# ML estimates for real and hypothetical materials

amorphous Ge31Ga9Al9S51
functional: ML-HSE06
remark: a learned potential made the glass
estimated bandgap energy with band tails omitted: 2.3 eV

face-centered cubic Mg, dilute-limit Mn incorporation
functional: ML-r²SCAN
heat of solution with respect to the pure elemental solute: 0.4 eV

Ag2CuAsO4 (P1), Cl on O's site
functional: ML-HSE06
remark: further charges may be stable
(+/0) CTL above the VBM: 0.8 eV

orthorhombic MgGeN₂ (Pna2₁), N antisite on the Ge site
functional: ML-HSE06
remark: further charges may be stable
(0/-) CTL above the VBM: 3.0 eV